Estimated by a model fitted to DFT

1. Si-I, C-Mn pair (C_i–Mn_i): surrogate HSE06 binding energy (positive if they attract) (C_i(-1) + Mn_i(0) → C_i–Mn_i(-1)) 2.23 eV